In place of calculations or measurements, all entries below give a machine-learned model's estimate of what the named method would yield. Some random noise has been added.

In the ML-estimated HSE06 description of a single Ge4V defect in Si with the Co_i defect attached (remark: all defects neutral), the incremental interstitial binding energy is about 3.8 eV.
For In at a site normally held by Si located at the Si(001)/Zr5Ge3 boundary (remark: an idealized interface), ML-estimated r2SCAN gives the solute segregation energy (energy with the dopant at its preferred interface site less that with it in the semiconductor) as -2.5 eV.
In this work, the relaxed work of adhesion for a layer of Au(001) on a substrate of rutile-type IrO2(110) with S at 12.5 atoms per nm² sandwiched between them (remark: not checked against measurements) at the ML-estimated r2SCAN level is 0.3 J/m².
Within ML-estimated HSE06, the binding energy (drop in energy from two distant neutral defects to one neutral pair) for HfZrO4 (Pc) containing a single Zn interstitial and Te at a site normally held by O as nearest neighbours comes to 0.5 eV.
The ML-estimated HSE06 data give the binding energy (energy released when two neutral defects form a neutral pair) for Ca on the Zr sublattice paired with a single S atom replacing O at nearest-neighbour distance in ZrSiO4 as 1.5 eV.
If ML-estimated r2SCAN is used for a single Sn atom replacing Si placed at the Nb-on-Si(001) interface (remark: an idealized interface), the resulting minimum segregation energy (interface minus semiconductor interior, at the most favourable site) is -0.10 eV.
ML-estimated r2SCAN+rVV10 predicts the interfacial work of separation (both surfaces relaxed, impurity retained by the one that binds it more strongly) for the Mo(110)/A-type sesquioxide-type La2O3(0001) stack with 10.3 atoms of N per square nanometre between the layers (remark: this method failed a lab check: a work of adhesion's change between two substrates) to be about 1.6 J/m².
Result for a single Pd interstitial directly beside an interstitial N atom in zinc-blende InP, ML-estimated HSE06 level, pair stabilization energy (energy saved by combining two neutral defects into a neutral complex): about 1.28 eV.
For a single Na interstitial added to the SnV cluster in germanium (remark: all defects neutral), the interstitial trapping energy expected from ML-estimated HSE06 is 1.8 eV.
The defect binding energy (pair and separate parts all uncharged, positive means bound) obtained with ML-estimated HSE06 for the first-neighbour pair formed by Cl occupying one O site and interstitial Na in orthorhombic Si2N2O is about 0.3 eV.
Applied to the CuPd(110)-on-rutile-type IrO2(100) interface carrying C at a dose of 7.1e14 cm^-2 (remark: not checked against measurements), ML-estimated r2SCAN gives the relaxed work of separation as 1.5 J/m2.
For the As-on-N substitution paired with the Mn interstitial at nearest-neighbour distance in wurtzite GaN, ML-estimated HSE06 gives the pair dissociation energy (energy needed to split the neutral pair into isolated neutral defects) as 1.2 eV.
Based on ML-estimated r2SCAN, the relaxed separation work for the interface between Fe(110) and PtCoO2(11-20) (delafossite structure) containing Mg at 12.1 atoms per nm² (remark: not checked against measurements) is estimated at 2.9 J/m².
